According to ML-r2SCAN meta-GGA, Ca6HfTi3Si4PtO24 [P21/c] has an electron effective mass of 2.8 electron masses.
At the ML-r2SCAN meta-GGA level, monoclinic calcium titanium sulfide (Ca2TiS4) [#8] shows an electron effective mass of 1.01 electron masses.
At the ML-r2SCAN meta-GGA level, orthorhombic cesium strontium protactinium oxide (Cs3Sr2PaO6) [#47] shows an electron effective mass of 1.04 electron masses.
According to ML-r2SCAN meta-GGA, trigonal BaSr2V2NO10 [#163] has an electron effective mass of 15.5 electron masses.
At the ML-r2SCAN+U level, triclinic CrP4O12 [#2] shows an electron effective mass of 9.7 electron masses.
At the ML-r2SCAN+rVV10 level, tetragonal Cs2RuCl4F2 [#139] shows an electron effective mass of 37 electron masses.
According to ML-HSE06 with spin-orbit coupling where it matters, over all directions, tetragonal SrTeO4 [#88] has an electron effective mass of 0.52 electron masses.
At the ML-r2SCAN+rVV10 level, orthorhombic cesium rubidium tin sulfide (Cs4Rb2Sn3S9) [#63] shows an electron effective mass of 0.48 electron masses.